Task: estimate the ML-r2SCAN+rVV10 result for monoclinic Y3HfAs4 (Cm).
Answer: (ρλ)_max (worst transport axis) 33.8 ×10⁻¹⁶ Ω m²

Q: What does ML-DFT (r2SCAN) give for trigonal La3HfTl8 (P3m1)?
A: The (ρλ)_max (worst transport axis) is 39.2 ×10⁻¹⁶ Ω m².

Task: estimate the ML-DFT (r2SCAN) result for tetragonal Sn3RuPd4 (P4/mmm).
Answer: (ρλ)_max (worst transport axis) 23.0 ×10⁻¹⁶ Ω m²

Task: estimate the ML-DFT (r2SCAN) result for rhombohedral Sc8As3BTe4 (R-3m).
Answer: (ρλ)_max (worst transport axis) 36.0 ×10⁻¹⁶ Ω m²